Predictions of a model fitted to DFT for real and hypothetical materials:

We ran ML-r2SCAN on Mg4CoCu3 (Pmm2, No. 25) and found that its modulus of rigidity is 36.2 GPa.
When amorphous arsenic-sulfur (14 at.% As and 86 at.% S) is calculated with ML-HSE06 (remark: a learned potential made the glass), the estimated Eg excluding tail states is 3.04 eV.